Machine-learning estimates, not calculations

Task: estimate the ML-predicted HSE06 result for the 1NN complex of the Al_Hf substitutional defect with Ge on the Hf sublattice in HfZrO4 (space group Pc) (an ordered alloy) (remark: shallow levels aren't counted).
Answer: transition level above valence band (-1/-3) 4.32 eV